Properties predicted by machine learning for real and hypothetical materials (not first-principles results)

Crystal	Space group	Theory	me* [mₑ]
rhombohedral Co₂Cr₈CuFeO₁₆	R3m	ML-r²SCAN	7.6
orthorhombic F₁₈Ga₂Rb₃RuSr₃	Imma	ML-r²SCAN	22.4
triclinic HgSSbSe₂	P-1	ML-r2SCAN+rVV10	0.36
rhombohedral As₆BaSr₈	R-3	ML-r2SCAN+rVV10	0.50
LaNbO4	C2	ML-r²SCAN	2.13
monoclinic AsBe₂H₂Na	P2₁/m	ML-r²SCAN	0.67
triclinic Cs₂Cu₃Fe₃Fr₄H₁₈	P-1	ML-r²SCAN	2.66
Ba8Bi15PO48	P312	ML-r²SCAN	0.55
CuTe6Br2	P-1	ML-r2SCAN+rVV10	1.11
trigonal Cs₃NaO₉Pu₂	P-3m1	ML-r²SCAN	9.6
Ca2Fe2OSe2F2	I4/mmm	ML-r²SCAN	11.9
rhombohedral Ba₄CrO₁₂Rh₂S	R-3m	ML-r²SCAN	7.9